Output of a DFT surrogate for real and hypothetical materials:

Compound & Space group & Case & Functional & Result \\
\hline
NbH2 & Fm-3m & (111) surface & ML-DFT (r2SCAN) & energy of fluorine adsorption with the regularized-restored SCAN (r²SCAN) functional -1.17 eV \\
Re5PtB & Cmcm & (100) surface & ML-BEEF-vdW, on RPBE's structures & O adsorption energy (BEEF-vdW) -0.94 eV \\
Ca$_{2}$Pt$_{7}$ZnP$_{3}$ & I$\bar{4}$m2 & (116)-oriented surface & ML-RPBE & adsorption energy of atomic hydrogen at the GGA-RPBE level -0.42 eV \\
V$_{2}$AgSn & F$\bar{4}$3m & (111)-oriented surface & ML-DFT (r2SCAN) & energy of fluorine adsorption with the regularized-restored SCAN (r²SCAN) functional -1.98 eV \\
Mo$_{2}$Ni$_{3}$Pt & P6$_{3}$/mmc & (11$\bar{2}$0)-oriented surface & an ML model of the study of adsorption in HSE06 (starting from r2SCAN's structures) & Cl adsorption energy (HSE06) -1.91 eV \\
V6CN2 & P-31m & (11-21) surface & ML-RPBE & adsorption energy of atomic hydrogen at the GGA-RPBE level -0.97 eV \\
Ta$_{4}$Nb$_{3}$Zn & P4/mmm & (110)-oriented surface & ML-RPBE & adsorption energy of OH calculated with the RPBE functional -1.71 eV \\
Y2Cu2Al & Cmmm & (110) surface & an ML model of the study of adsorption in HSE06+D4 (starting from r2SCAN's structures) & ΔE$_{ads}$ of H (HSE06-D4) -0.91 eV \\
Rh$_{2}$PdPt & P4mm & (102)-oriented surface & ML-RPBE & adsorption energy of atomic hydrogen at the GGA-RPBE level -0.45 eV \\
Zr$_{3}$AgIr$_{3}$Pd$_{2}$ & P3 & (0001)-oriented surface & an ML model of the study of adsorption in HSE06 (starting from r2SCAN's structures) & ΔE$_{ads}$(CO) at the HSE06 level -1.69 eV \\
Au$_{3}$Sb & Pmmn & (001)-oriented surface & ML-DFT (r2SCAN) & energy of hydrogen adsorption with the regularized-restored SCAN (r²SCAN) functional 0.13 eV \\
LaCoSi & P-62m & (11-21) surface & ML-RPBE & adsorption energy of atomic nitrogen at the GGA-RPBE level -1.19 eV \\
ReMnGe$_{2}$ & Pmn2$_{1}$ & (110)-oriented surface & ML-DFT (r2SCAN) & energy of hydrogen adsorption with the regularized-restored SCAN (r²SCAN) functional -0.64 eV \\
Zn$_{3}$In$_{4}$Ga$_{2}$ & P$\bar{4}$n2 & (001)-oriented surface & ML-RPBE & adsorption energy of atomic hydrogen at the GGA-RPBE level 0.49 eV \\
Tm$_{2}$Co$_{9}$Si$_{8}$Ni$_{14}$P$_{26}$ & P$\bar{3}$m1 & (0001)-oriented surface & ML-RPBE & adsorption energy of OH calculated with the RPBE functional -0.48 eV \\
VPd3 & Cm & (312) surface & ML-DFT (r2SCAN) & energy of hydrogen adsorption with the regularized-restored SCAN (r²SCAN) functional -0.62 eV \\
MgAuSb$_{2}$ & Cmcm & (010)-oriented surface & an ML model of the study of adsorption in HSE06 (starting from r2SCAN's structures) & O adsorption energy (HSE06) 0.49 eV \\
Er$_{2}$FeC$_{4}$ & Ibam & (001)-oriented surface & ML-RPBE & adsorption energy of atomic nitrogen at the GGA-RPBE level 0.00 eV \\
ScAuZnGa & F$\bar{4}$3m & (100)-oriented surface & ML-DFT (r2SCAN) & energy of hydrogen adsorption with the regularized-restored SCAN (r²SCAN) functional -0.29 eV \\
Zr$_{3}$NdN & P4/mmm & (001)-oriented surface & an ML model of the study of adsorption in HSE06 (starting from r2SCAN's structures) & H adsorption energy (HSE06) -0.88 eV \\
Mn2RuNbO6 & I4/m & (110) surface & ML-DFT (r2SCAN) & energy of fluorine adsorption with the regularized-restored SCAN (r²SCAN) functional -1.20 eV \\
Ca$_{3}$Mg$_{2}$Rh & C2/c & (11$\bar{1}$)-oriented surface & ML-RPBE & adsorption energy of CO calculated with the RPBE functional -1.40 eV \\
AgTaSiO$_{5}$ & P$\bar{1}$ & (110)-oriented surface & ML-DFT (r2SCAN) & H$_{2}$O adsorption energy (r2SCAN) -1.03 eV \\
Hf5Ga6 & Pnma & (011) surface & ML-DFT (r2SCAN) & OOH adsorption energy (r2SCAN) 1.64 eV \\
Y$_{3}$VPd$_{12}$ & Im$\bar{3}$m & (100)-oriented surface & ML-RPBE & adsorption energy of atomic oxygen at the GGA-RPBE level -0.71 eV \\
CoGe$_{2}$ & Pmmn & (110)-oriented surface & ML-RPBE & adsorption energy of atomic oxygen at the GGA-RPBE level 0.54 eV \\
Ta$_{12}$CdGe$_{3}$C$_{6}$Se$_{6}$ & P$\bar{6}$2m & (0001)-oriented surface & ML-DFT (r2SCAN) & energy of oxygen adsorption with the regularized-restored SCAN (r²SCAN) functional 2.34 eV \\
Zr$_{11}$Mo$_{4}$O$_{24}$ & P$\bar{3}$m1 & (10$\bar{1}$2)-oriented surface & ML-RPBE & adsorption energy of atomic sulfur at the GGA-RPBE level -2.09 eV \\
Cu2SiTe3 & Imm2 & (152) surface & ML-RPBE & adsorption energy of OH calculated with the RPBE functional -0.35 eV \\
MgRhPd2B & P4/mmm & (100) surface & ML-DFT (r2SCAN) & energy of hydrogen adsorption with the regularized-restored SCAN (r²SCAN) functional -0.52 eV \\
Ca2CuWO6 & P21/c & (010) surface & an ML model of the study of adsorption in HSE06 (starting from r2SCAN's structures) & H adsorption energy (HSE06) -0.94 eV \\
Ca$_{2}$Fe$_{2}$O$_{5}$ & Fmmm & (111)-oriented surface & ML-BEEF-vdW, on RPBE's structures & S adsorption energy (BEEF-vdW) -0.54 eV \\